Output of a DFT surrogate for possibly hypothetical materials.

MoNi2Zr (P4/mmm) was studied in ML-DFT (r2SCAN), where its predicted energy band gap equals 0.00 eV.